Estimated by a model fitted to DFT

| formula | space group | case | method | result |
|---|---|---|---|---|
| HfO$_2$ | Pca2$_1$ | defect pair of an Al-on-Hf substitution and vanadium in an interstitial position | ML-HSE06 | binding energy (positive if they attract) (Al_Hf(-1) + vanadium_i(-3) → Al_Hf–vanadium_i(-4)) 0 eV |
| zinc-blende GaAs | F-43m | interstitial Na beside an In atom occupying a Ga site | ML-HSE06 | Fermi-level-dependent binding energy at the conduction band's bottom 0.04 eV |